Formula & Symmetry & Method & Result \\
\hline
NaLi2AcBi2 & #164 & ML-r2SCAN+rVV10 shifted to the HSE06 gap & refractive-index anisotropy at 589 nm 0.251 \\
SrAl2O4 (strontium aluminate) & #59 & ML-r2SCAN+U & ratio of bulk modulus to shear modulus 1.96 \\
In17W3O33 & #1 & ML-r2SCAN+U & predicted direct gap Eg^dir 0.89 eV \\
Tl3GeF7 & #8 & ML-r2SCAN+rVV10 & predicted direct gap Eg^dir 3.86 eV \\